To the reader: each result here is what a machine-learned model estimates the named functional would give, not a calculation or measurement. Some random noise has been added.

In the ML-estimated HSE06 description of the complex formed when the Li interstitial joins a vacancy whose nearest neighbours include two Bi in Ge (Fd-3m), the interstitial binding energy (relative to the existing neutral cluster and a distant neutral interstitial, positive if bound) is 1.4 eV.
Going by ML-estimated HSE06, the pair binding energy (neutral charge states, negative if unbound) for the 1NN complex of Br on a host lattice site with Ti on a host lattice site in silicon should be 1.8 eV.
The ML-estimated HSE06 result for the binding energy (neutral pair relative to its separate neutral parts, positive if bound) of Fe on the Si sublattice next to a single B interstitial in SiGe is 3.08 eV.
Going by ML-estimated HSE06, the neutral complex binding energy for a vacant lattice site immediately neighbouring Pd substituting for Si in silicon should be about 2.5 eV.
Checked the ML-estimated HSE06 neutral-pair binding energy (positive when the pair is more stable than its separate neutral parts) for the 1NN complex of Sb on the Si sublattice with Hf substituting for Si in SiGe (F-43m) and got about 0.5 eV.
With exchange and correlation described by ML-estimated HSE06, the pair stabilization energy (energy saved by combining two neutral defects into a neutral complex) for the nearest-neighbour pair of Li occupying one Si site and a single Zn interstitial in SiGe, ordered as zinc blende (the real alloy is random) is 3.9 eV.
Applied to SiGe with an interstitial Ru atom sitting right next to one Al atom in place of a host Si atom (remark: all defects neutral), ML-estimated HSE06 gives the defect-pair binding energy as 1.4 eV.
The ML-estimated HSE06 functional places the trapping energy (energy released when the neutral cluster binds one more neutral interstitial) for a single Cr interstitial attached to a complex of one vacancy and three Ga on adjoining lattice sites in germanium at 2.2 eV.
Q: What is the ML-estimated HSE06 stepwise interstitial binding energy for the defect in silicon made by adding the Fe_i defect to the vacancy-centred C3V cluster (remark: all defects neutral)? A: 2.4 eV.
Turning to the defect in germanium made by adding a single Cu interstitial to a dopant-vacancy complex of composition NV, the ML-estimated HSE06 capture energy (drop in energy on adding one neutral interstitial to the neutral cluster) amounts to 3.3 eV.
What does ML-estimated HSE06 give for the vacancy-dopant cluster binding energy (amount by which the neutral cluster lies below all its isolated neutral parts) of a vacancy whose nearest neighbours include two In and two Al in silicon? 5.3 eV.
ML-estimated HSE06 predicts the full dissociation energy (cost of separating the cluster into a vacancy and individual dopants, all neutral) for a monovacancy with four C substituted in its first shell in Ge (Fd-3m) to be 0.9 eV.
